Machine-learning estimates, not calculations

Task: estimate the surrogate r2SCAN+rVV10 result for the PdCoO2(0001)/Sn(110) interface.
Answer: interfacial work of separation 3.6 J/m2

Task: estimate the surrogate r2SCAN+rVV10 result for the Al-terminated Nb2AlC(0001) (211 MAX structure)–CuZn(110) interface (remark: this method has passed no lab check, and failed one on pairs that react).
Answer: interfacial work of separation 2.92 J/m2

Q: What does surrogate r2SCAN+rVV10 give for the TiO(001)/RbTmS2(10-14) interface (remark: this method failed a lab check: work of separation)?
A: The interfacial work of separation is 1.64 J/m2.

Task: estimate the surrogate r2SCAN+rVV10 result for the SrTiO3(100)/Cu3VSe4(100) interface.
Answer: interfacial work of separation 1.01 J/m2

Task: estimate the surrogate r2SCAN+rVV10 result for the SrSn(010)/Mn3Ga(001) interface.
Answer: interfacial work of separation 1.34 J/m2

Q: What does surrogate r2SCAN+rVV10 give for P-3m1 Ti2O(01-11) on P63/mmc Ti(10-11)?
A: The interfacial work of separation is 4.31 J/m2.

Q: What does surrogate r2SCAN+rVV10 give for the ZrRu(110)/MoSi2(110) interface?
A: The interfacial work of separation is 4.06 J/m2.

Q: What does surrogate r2SCAN+rVV10 give for the NiSb2(010)/CoAl(100) interface?
A: The interfacial work of separation is 3.59 J/m2.